Estimates, from a fitted model

# ML-estimated highest zone-center phonon frequency [cm^-1]
Cs2Sb2O: 480
Ge0.52Sn0.48: 240
NaSbAu: 180
Cs2Eu2Ti3O10: 800
FeIn5O10Sm: 680
KInO2: 480
I4/mcm KPb2Br5: 150
EuFe2Ge2: 280
LaH3S3: 2300
BaAl4CuW2O14: 1000
Cs2PbBr6: 190
Ca2CeTaO6: 740
Zr3FeO: 450
Ge2Os: 300
Ga2PN: 580
V6Ge2O: 470
TaCr2S4: 400
LaAl6: 370
Nd2Co2Si (Immm, orthorhombic): 360
K2NaYF6: 500
As0.5P0.5PbF7: 860
SbO: 560
TaGeAs: 280
As1.39Lu0.61O3: 830